These calculated values have been blurred a little, so none is exact

According to approximate hybrid DFT (HSE06), C_O-Y_Hf in monoclinic HfO2 (P21/c) has a binding energy ((C_O–Y_Hf)′′ formed from C_O′ + Y_Hf′, isolated defects minus complex) of -0.33 eV.